Estimates, from a fitted model

For each compound: ML-estimated lattice thermal conductivity [W/(m K)]; ML-estimated formation enthalpy [eV/at.]
Sr4.6Pd0.4Al2Sb6 is 0.89 -0.9
TiTeS is 3.72 -1.1
AlFe2Nb is 22.0 -0.35
Pb0.27Mn0.73S is 1.66 -0.9
Eu5Pt is 1.11 -0.48
CaCu8P4 is 1.18 -0.32
BaGeP is 1.92 -0.8
CuAl0.2In0.8Se2 (No. 122) is 3.60 -0.57
Pr2Ge5Ir3 is 2.88 -0.78
Ce0.91Fe3.92Ru0.08Sb11.97 (No. 204) is 1.51 -0.23
chalcopyrite MgSnP2 is 14.4 -0.42
Cr3N2 is 16.2 -0.52
Na6AlZnAsS4 is 1.21 -1.2
LuCoSb (No. 216) is 4.13 -0.70
Mo5In2Sb6 is 3.05 -0.10
ZrSn3 is 3.68 -0.45